About these data: all values are estimated by a machine-learned model of the named method and are neither calculated nor measured. Some random noise has been added.

What does estimated HSE06 give for the stepwise interstitial binding energy of the niobium interstitial held at the vacancy-dopant cluster GaV in elemental silicon (remark: all defects neutral)? 2.42 eV.
This section concerns the Al(001)-on-HfSi2(111) (C49 structure) interface carrying boron at an areal density of 3.9 nm^-2 (remark: not checked against measurements), whose relaxed work of separation in estimated r²SCAN is about 1.6 J m-2.
In the case of the sulfur-on-Si substitution at the boundary between SiGe(110) and a film of PtSn4 (relaxed from COD 1522862) (remark: an idealized interface), the dopant segregation energy from estimated r²SCAN is -2.39 eV.
In the case of an interface holding 1.1e15 fluorine atoms per square centimetre between TiAl(101) and Ti-ended Ti5Si3(10-11) (Mn5Si3 structure) (remark: not checked against measurements), the work of separation (relaxed, with the impurity staying on whichever surface gives the lower energy) from estimated r²SCAN is 1.05 J m-2.
Estimated relaxed work of adhesion for a film of Mg(0001) on Hf-ended SrHfO3(101) (orthorhombic perovskite structure) with 9.8e14 atoms/cm² of sulfur at the interface (remark: not checked against measurements) (estimated r²SCAN): 1.28 J m-2.
The short answer is that the estimated r²SCAN energy of segregation (dopant at the optimal interface site minus dopant in the semiconductor) for the Y5Ge3 (Mn5Si3 type)/Si(111) heterointerface hosting an interstitial niobium atom (remark: an idealized interface) is -1.8 eV.
The entry for interstitial nickel attached to a vacancy whose nearest neighbours include one P in diamond cubic Si (Fd-3m) (remark: all defects neutral) records the estimated HSE06 interstitial trapping energy as 4.05 eV.
According to estimated r2SCAN+rVV10, the interfacial work of separation for the NiAl(110)/NiSi(111) (MnP structure) interface after the addition of 0.39 ML of carbon (remark: this method has passed no lab check, and failed one on pairs that react) equals 2.8 J m-2.
Note on a single tungsten interstitial at the Si(110) face beneath a layer of ErSi (CrB type) (remark: an idealized interface): interface segregation energy (referenced to the dopant inside the semiconductor, negative if the best interface site attracts it) with estimated r²SCAN is -1.89 eV.
Density functional theory with estimated r²SCAN puts the interfacial segregation energy for the sulfur interstitial at the Ge(111) face beneath a layer of V3Rh (remark: an idealized interface) at about -2.1 eV.
Next is the complex formed when interstitial ruthenium joins the BeV cluster in diamond-cubic Ge (Fd-3m), where estimated HSE06 puts the sequential binding energy (energy with which the preformed neutral cluster holds one further neutral interstitial) at 3.69 eV.
The binding energy (positive if they attract) (between neutral defects) for the Sc–Mo complex (Sc_i–Mo_i) in CuAu-type InGaAs2 (alloy in an ordered configuration), according to estimated HSE06, is 0.9 eV.
For a layer of Co(0001) on a substrate of N-ended MoN(11-20) (δ-MoN structure) with 1.2e15 chlorine atoms per square centimetre sandwiched between them (remark: not checked against measurements), the relaxed separation work (lower of the values for leaving the impurity on the film or on the substrate) expected from estimated r²SCAN is 0.8 J m-2.
